# ML estimates for possibly hypothetical materials

ML-r2SCAN+U predicts that Ni2ZrO4 [Fd-3m] has a hole mass of 2.76 m_e.